two-layer CaBr2; ML-r²SCAN+rVV10 (remark: this method failed a lab check); work of adhesion (W_ad): 0.173 J m-2
amorphous Si49Al34B17 oxynitride with 45% N; ML-DFT-r2SCAN (remark: a learned potential made the glass); total dielectric constant (electronic + ionic): 7.04
Si0.57Mg0.28Sc0.15Ox glass; an ML model of a learned potential; mass density: 2.64 g/cm3
1L SnSe on a TiN(100) electrode; ML-r²SCAN+rVV10 with HSE06 band edges (remark: this method failed a lab check); electron Schottky barrier: 0.09 eV
Ru3O8 (No. 51), (100) surface plane; an ML model of the study of adsorption in HSE06 (starting from r²SCAN's structures); adsorption energy E_ads of H at the HSE06 level: -1.59 eV
Ge–Si–Te glass (39 at.% Ge, 22 at.% Si and 39 at.% Te); ML-r²SCAN+rVV10 (remark: a learned potential made the glass); Young's modulus: 39.8 GPa
Mo(110)/CaMoO4(001); ML-r²SCAN+rVV10 with HSE06 band edges; electron Schottky barrier: 0.64 eV
Fe2CrVCa2O9 (No. 9), at 300 K; ML-r²SCAN+U; isotopically pure lattice thermal conductivity: 3.9 W/m·K
GaN covered by LuO1.09P0.27; ML-r²SCAN with hybrid band edges (remark: a learned potential made the glass; this method failed a lab check); electron barrier height: 1.13 eV
Hf0.75Zr0.13Y0.12Ox glass; ML-r²SCAN+rVV10 (remark: a learned potential made the glass); E_form: -3.75 eV/atom
K in Rh at 750 K; ML-DFT-r2SCAN; grain boundary segregation free energy: -1.70 eV
B5H8BiNO4 (No. 1); ML-r²SCAN+rVV10; formation energy per atom: -0.95 eV/atom
SiClF3 (No. 4), (001) surface plane; ML-r²SCAN+rVV10; γ_surf: 0.08 J m-2
Hf2CoIrAs2 (Pm), Hf vacancy, in the growth that favours it most; ML-r²SCAN with HSE06 band edges (remark: further charges may be stable); defect formation enthalpy with the Fermi energy at midgap: 2.45 eV
GaCaSb (No. 62); ML-DFT-HSE06; predicted band gap: 0.00 eV
Ga2BeSe4 (No. 121); ML-r²SCAN+rVV10; bulk modulus B: 54 GPa